Output of a DFT surrogate (not first-principles results):

With ML-r2SCAN shifted to the HSE06 gap, we obtain for La3KSiS7 (space group P63) an index of refraction at 589 nm of 2.50.
With ML-r2SCAN shifted to the HSE06 gap, we obtain for AlCaGeO4F (space group C2/c) an index of refraction at 589 nm of 1.71.
With ML-r2SCAN+U+rVV10 shifted to the HSE06 gap, we obtain for Be5FeO12 (space group C2/m) an index of refraction at 589 nm of 2.07.
Calculations on K3CsH4 (space group I4/mmm) with ML-r2SCAN shifted to the HSE06 gap yield an index of refraction at 589 nm of 1.68.
With ML-r2SCAN+U+rVV10 shifted to the HSE06 gap, we obtain for MnBaNa2Cl6 (space group R3) an index of refraction at 589 nm of 1.70.
Calculations on Sr3V2Te2Os2O3 (space group P63) with ML-r2SCAN shifted to the HSE06 gap yield an index of refraction at 589 nm of 3.47.
With ML-r2SCAN+rVV10 shifted to the HSE06 gap, we obtain for AuCdRbS2 (space group Cmme) an index of refraction at 589 nm of 2.41.
Calculations on HoGeF7 (space group R-3) with ML-r2SCAN+rVV10 shifted to the HSE06 gap yield an index of refraction at 589 nm of 1.45.
Calculations on Sr3LiSbO6 (space group R-3c) with ML-r2SCAN shifted to the HSE06 gap yield an index of refraction at 589 nm of 1.84.
Calculations on AlBaH5 (space group Pna21) with ML-r2SCAN shifted to the HSE06 gap yield an index of refraction at 589 nm of 2.10.
With ML-r2SCAN+rVV10 shifted to the HSE06 gap, we obtain for AuBiHgS4 (space group Pna21) an index of refraction at 589 nm of 3.85.
With ML-r2SCAN+rVV10 shifted to the HSE06 gap, we obtain for Br3AsF6 (space group P-1) an index of refraction at 589 nm of 1.81.
With ML-r2SCAN shifted to the HSE06 gap + spin-orbit coupling, we obtain for Ni3BiB3O9 (space group R-3) an index of refraction at 589 nm of 2.07.
Calculations on Sr2RhNpO6 (space group Fm-3m) with ML-r2SCAN shifted to the HSE06 gap yield an index of refraction at 589 nm of 2.65.
With ML-r2SCAN shifted to the HSE06 gap, we obtain for CrScO4Cl (space group C2/m) an index of refraction at 589 nm of 2.19.
Calculations on CaGe2B2O8 (space group P-1) with ML-r2SCAN shifted to the HSE06 gap yield an index of refraction at 589 nm of 1.78.